Surrogate-model predictions

Within surrogate r2SCAN+rVV10, P4/mbm YB4(001) on Fm-3m Al(110) is found to have a work of separation of 2.76 J/m².
Fm-3m Co(110) on Pbca HfO2(010) was studied in surrogate r2SCAN+rVV10 (remark: this method failed a lab check: work of separation), where its work of separation equals 1.79 J/m².
MoTe2(0001) [P6_3/mmc] on a MgO2H2(0001) [P-3m1] substrate was studied in surrogate r2SCAN+rVV10, where its work of separation equals 0.24 J/m².
Within surrogate r2SCAN+rVV10, Ti2GaN(10-10) [P6_3/mmc] on an InSb(110) [F-43m] substrate (remark: this method failed a lab check: work of separation) is found to have a work of separation of 1.05 J/m².
Fm-3m Pd(111) on Fddd RuGa2(001) was studied in surrogate r2SCAN+rVV10 (remark: this method failed a lab check: work of separation), where its work of separation equals 4.33 J/m².
Within surrogate r2SCAN+rVV10, Ir(001) in contact with N-terminated ε-Fe2N-structured Ta2N(0001) (remark: this method has passed no lab check, and failed one on pairs that react) is found to have a work of separation of 3.43 J/m².
Within surrogate r2SCAN+rVV10, MgPd(110) [Pm-3m] on a VB2(10-12) [P6/mmm] substrate is found to have a work of separation of 2.83 J/m².
Rh(110) [Fm-3m] on a Hf3Ge2(111) [P4/mbm] substrate was studied in surrogate r2SCAN+rVV10, where its work of separation equals 5.35 J/m².
Within surrogate r2SCAN+rVV10, Mo2C(101) [Pbcn] on an InS(101) [Pnnm] substrate (remark: this method failed a lab check: work of separation) is found to have a work of separation of 2.45 J/m².
Rh(111) in contact with rutile-structured MgF2(100) was studied in surrogate r2SCAN+rVV10 (remark: this method failed a lab check: a work of adhesion's change between two substrates), where its work of separation equals 0.45 J/m².
CaPtF6(01-12) [R-3] on a TiS2(0001) [P-3m1] substrate was studied in surrogate r2SCAN+rVV10, where its work of separation equals 0.2 J/m².
R-3m KNdTe2(0001) on Fm-3m Mg2Sn(111) was studied in surrogate r2SCAN+rVV10, where its work of separation equals 0.49 J/m².
Pt3Sn(111) in contact with B-type pentoxide-structured Nb2O5(100) was studied in surrogate r2SCAN+rVV10 (remark: this method failed a lab check: a work of adhesion's change between two substrates), where its work of separation equals 0.93 J/m².
Within surrogate r2SCAN+rVV10, LaSe(100) [Fm-3m] on a TiAl3(001) [I4/mmm] substrate is found to have a work of separation of 1.56 J/m².
Within surrogate r2SCAN+rVV10, TiSb2(110) [I4/mcm] on a Pt2Si(100) [I4/mmm] substrate is found to have a work of separation of 2.34 J/m².
I4/mmm VNi3(112) on P-3m1 Sb2Te(0001) was studied in surrogate r2SCAN+rVV10, where its work of separation equals 1.98 J/m².
Within surrogate r2SCAN+rVV10, Zr5Ge3(10-10) [P6_3/mcm] on a LiPd(10-10) [P-6m2] substrate is found to have a work of separation of 3.49 J/m².
F-43m GaP(100) on F-43m ZnSe(100) was studied in surrogate r2SCAN+rVV10, where its work of separation equals 2.09 J/m².
Al4CO4(110) [Cmc2_1] on a BaAl2O4(10-10) [P6_322] substrate was studied in surrogate r2SCAN+rVV10, where its work of separation equals 2.51 J/m².
Within surrogate r2SCAN+rVV10, Pd7Se2(001) [P2_1/c] on a PbSb2O6(10-12) [P-31m] substrate (remark: this method failed a lab check: work of separation) is found to have a work of separation of 1.19 J/m².
Within surrogate r2SCAN+rVV10, BaZrO3(100) [Pm-3m] on a Ba2MgWO6(100) [Fm-3m] substrate is found to have a work of separation of 2.7 J/m².
Cmcm ZrSi(111) on F-43m ScNiBi(110) was studied in surrogate r2SCAN+rVV10 (remark: this method failed a lab check: work of separation), where its work of separation equals 2.13 J/m².
Within surrogate r2SCAN+rVV10, Nb3Te4(10-10) [P6_3/m] on a C(0001) [P6_3/mmc] substrate is found to have a work of separation of 0.57 J/m².
Within surrogate r2SCAN+rVV10, Zr(10-11) [P6_3/mmc] on a Sn(100) [I4_1/amd] substrate is found to have a work of separation of 3.08 J/m².
Within surrogate r2SCAN+rVV10, RbTbSe2(10-14) [R-3m] on a BaTiO3(210) [P4mm] substrate is found to have a work of separation of 1.21 J/m².
Within surrogate r2SCAN+rVV10, PdTe2(0001) [P-3m1] on a NbSi2(0001) [P6_222] substrate is found to have a work of separation of 1.59 J/m².
Within surrogate r2SCAN+rVV10, NbRh3(110) [Pm-3m] on a ZrMo2(110) [Fd-3m] substrate is found to have a work of separation of 5.78 J/m².
CaMg2Bi2(0001) [P-3m1] on a GeSb2Te4(0001) [R-3m] substrate was studied in surrogate r2SCAN+rVV10, where its work of separation equals 0.4 J/m².
Ca(111) on Ni2B(112) (CuAl2 structure) was studied in surrogate r2SCAN+rVV10 (remark: this method has passed no lab check, and failed one on pairs that react), where its work of separation equals 3.09 J/m².
Ni3N(0001) [P6_322] on a TiS2(0001) [P-3m1] substrate was studied in surrogate r2SCAN+rVV10 (remark: this method failed a lab check: work of separation), where its work of separation equals 2.08 J/m².
MoSi2(001) [I4/mmm] on a Pt(100) [Fm-3m] substrate was studied in surrogate r2SCAN+rVV10, where its work of separation equals 5.29 J/m².
Within surrogate r2SCAN+rVV10, Na(110) on MgF2(100) (rutile structure) (remark: this method failed a lab check: a work of adhesion's change between two substrates) is found to have a work of separation of 0.37 J/m².